Estimates from a network trained on simulations for possibly hypothetical materials:

ML-HSE06 with spin–orbit coupling gives the junction between In₀.₆₂₅Ga₀.₃₇₅As and Zn₀.₁₂₅Mg₀.₈₇₅S, pseudomorphic on Hg₀.₃₁₂₅Mg₀.₆₈₇₅S(110) (remark: this method failed a lab check) a valence band discontinuity ΔEv (positive if higher in the first layer) of 2.4 eV.

ML-HSE06 with spin–orbit coupling predicts that the junction between InAs₀.₆₂₅P₀.₃₇₅ and GaAs₀.₅Sb₀.₅, pseudomorphic on InP(110) (remark: this method failed a lab check) has a valence band discontinuity ΔEv (positive if higher in the first layer) of -0.4 eV.

ML-HSE06 with spin–orbit coupling gives the junction between AlAs₀.₀₆₂₅Sb₀.₉₃₇₅ and Al₀.₅₆₂₅Ga₀.₄₃₇₅As, pseudomorphic on InAs(110) (remark: this method failed a lab check) a valence band discontinuity ΔEv (positive if higher in the first layer) of 0.2 eV.

ML-HSE06 with spin–orbit coupling gives the junction between Si₀.₀₉₃₇₅Ge₀.₉₀₆₂₅ and Si₀.₅₆₂₅Ge₀.₄₃₇₅, pseudomorphic on Si₀.₇₅Ge₀.₂₅(001) (remark: this method failed a lab check) a valence band discontinuity ΔEv (positive if higher in the first layer) of 0.5 eV.

ML-HSE06 with spin–orbit coupling predicts that the junction between GaSb and ZnS₀.₄₃₇₅Te₀.₅₆₂₅, pseudomorphic on InP(001) (remark: this method failed a lab check) has a valence band discontinuity ΔEv (positive if higher in the first layer) of 1.2 eV.

ML-HSE06 with spin–orbit coupling predicts that Al0.25Ga0.75As/Hg0.125Mg0.875S on Ge(110) (remark: this method failed a lab check) has a valence band discontinuity ΔEv (positive if higher in the first layer) of 2.1 eV.

ML-HSE06 with spin–orbit coupling gives MgTe/Hg0.0625Cd0.9375Te on CdTe(001) (remark: this method failed a lab check) a valence band discontinuity ΔEv (positive if higher in the first layer) of -0.7 eV.

ML-HSE06 with spin–orbit coupling predicts that In0.25Ga0.75Sb/In0.25Al0.4375Ga0.3125Sb on InP(001) (remark: this method failed a lab check) has a valence band discontinuity ΔEv (positive if higher in the first layer) of 0.2 eV.

ML-HSE06 with spin–orbit coupling predicts that the junction between CdS₀.₃₇₅Se₀.₆₂₅ and In₀.₃₁₂₅Al₀.₆₈₇₅P, pseudomorphic on GaAs(001) (remark: this method failed a lab check) has a valence band discontinuity ΔEv (positive if higher in the first layer) of -0.1 eV.

ML-HSE06 with spin–orbit coupling gives the junction between Al₀.₁₈₇₅Ga₀.₈₁₂₅Sb and MgS₀.₅₆₂₅Te₀.₄₃₇₅, pseudomorphic on InP(001) (remark: this method failed a lab check) a valence band discontinuity ΔEv (positive if higher in the first layer) of 1.8 eV.

ML-HSE06 with spin–orbit coupling predicts that In0.4375Ga0.5625As/In0.125Al0.5Ga0.375As0.25Sb0.75 on InP(001) (remark: this method failed a lab check) has a valence band discontinuity ΔEv (positive if higher in the first layer) of -0.5 eV.

ML-HSE06 with spin–orbit coupling predicts that Al0.3125In0.6875N/In0.0625Ga0.9375N on GaN(10−10) (remark: this method failed a lab check) has a valence band discontinuity ΔEv (positive if higher in the first layer) of 0.3 eV.

ML-HSE06 with spin–orbit coupling gives the junction between CdSe and Hg₀.₁₂₅Cd₀.₈₇₅Se, pseudomorphic on CdTe(001) (remark: this method failed a lab check) a valence band discontinuity ΔEv (positive if higher in the first layer) of -0.1 eV.

ML-HSE06 with spin–orbit coupling gives the junction between Al₀.₄₃₇₅Ga₀.₅₆₂₅Sb and Al₀.₅₆₂₅Ga₀.₄₃₇₅Sb, pseudomorphic on GaSb(110) (remark: this method failed a lab check) a valence band discontinuity ΔEv (positive if higher in the first layer) of 0.1 eV.

ML-HSE06 with spin–orbit coupling gives the junction between Al₀.₃₇₅Ga₀.₆₂₅As₀.₄₃₇₅P₀.₅₆₂₅ and In₀.₀₆₂₅Ga₀.₉₃₇₅As, pseudomorphic on ZnSe(001) (remark: this method failed a lab check) a valence band discontinuity ΔEv (positive if higher in the first layer) of -0.4 eV.

ML-HSE06 with spin–orbit coupling predicts that the junction between In₀.₈₇₅Ga₀.₁₂₅As and Zn₀.₈₇₅Mg₀.₁₂₅S₀.₆₈₇₅Te₀.₃₁₂₅, pseudomorphic on AlP₀.₁₈₇₅Sb₀.₈₁₂₅(001) (remark: this method failed a lab check) has a valence band discontinuity ΔEv (positive if higher in the first layer) of 0.4 eV.

ML-HSE06 with spin–orbit coupling gives the junction between GaSb and GaAs, pseudomorphic on GaP(001) (remark: this method failed a lab check) a valence band discontinuity ΔEv (positive if higher in the first layer) of 1.2 eV.

ML-HSE06 with spin–orbit coupling gives the junction between In₀.₄₃₇₅Ga₀.₅₆₂₅Sb and In₀.₁₂₅Al₀.₈₇₅As₀.₃₇₅Sb₀.₆₂₅, pseudomorphic on GaSb(110) (remark: this method failed a lab check) a valence band discontinuity ΔEv (positive if higher in the first layer) of 0.7 eV.

ML-HSE06 with spin–orbit coupling gives the junction between Si₀.₀₃₁₂₅Ge₀.₉₆₈₇₅ and In₀.₄₃₇₅Al₀.₂₅Ga₀.₃₁₂₅As₀.₁₂₅P₀.₈₇₅, pseudomorphic on InP(001) (remark: this method failed a lab check) a valence band discontinuity ΔEv (positive if higher in the first layer) of 1.0 eV.

ML-HSE06 with spin–orbit coupling gives In0.5Ga0.5As/In0.1875Al0.75Ga0.0625As on GaAs(001) (remark: this method failed a lab check) a valence band discontinuity ΔEv (positive if higher in the first layer) of 0.5 eV.

ML-HSE06 with spin–orbit coupling predicts that In0.25Ga0.75As/In0.6875Ga0.3125As0.125P0.875 on Al0.5Ga0.5As(001) (remark: this method failed a lab check) has a valence band discontinuity ΔEv (positive if higher in the first layer) of 0.4 eV.

ML-HSE06 with spin–orbit coupling gives In0.125Ga0.875As/Cd0.0625Mg0.9375S0.5625Se0.4375 on Al0.25Ga0.75As(110) (remark: this method failed a lab check) a valence band discontinuity ΔEv (positive if higher in the first layer) of 2.1 eV.

ML-HSE06 with spin–orbit coupling predicts that In0.1875Ga0.8125As0.6875Sb0.3125/AlAs on In0.4375Al0.5625As0.4375P0.5625(001) (remark: this method failed a lab check) has a valence band discontinuity ΔEv (positive if higher in the first layer) of 1.0 eV.

ML-HSE06 with spin–orbit coupling predicts that the junction between In₀.₁₈₇₅Al₀.₈₁₂₅As₀.₉₃₇₅P₀.₀₆₂₅ and GaAs₀.₄₃₇₅P₀.₅₆₂₅, pseudomorphic on GaAs(001) (remark: this method failed a lab check) has a valence band discontinuity ΔEv (positive if higher in the first layer) of -0.3 eV.